Output of a DFT surrogate for possibly hypothetical materials

formula, functional, remark, energy of formation [eV per atom]
Se0.85Si0.09Ag0.06 glass, ML-r²SCAN+rVV10, a learned potential made the glass, -0.03
In0.67Si0.33O1.67 glass, ML-r²SCAN+rVV10, a learned potential made the glass, -2.21
glassy W0.66La0.23Ir0.11, ML-r2SCAN, a learned potential made the glass, 0.29
"aluminum scandium oxynitride glass (Sc/(Al+Sc) = 0.06, N/(N+O) = 0.35)", ML-r²SCAN+rVV10, a learned potential made the glass, -2.55